Surrogate-model predictions

surrogate r2SCAN+rVV10 predicts that Dy2O2Te(101) with an Ag(110) overlayer (remark: this method failed a lab check: work of separation) has a work of separation of 0.86 J/m².
surrogate r2SCAN+rVV10 gives RuAl(100) with a Hf2S(10-12) overlayer a work of separation of 5.21 J/m².
surrogate r2SCAN+rVV10 gives P4/mmm FePd(101) on P-3c1 Mg4Ta2O9(0001) (remark: this method failed a lab check: work of separation) a work of separation of 0.96 J/m².
surrogate r2SCAN+rVV10 predicts that Pnma Ir3Si4(100) on Pbam Ti9Se2(100) has a work of separation of 4.52 J/m².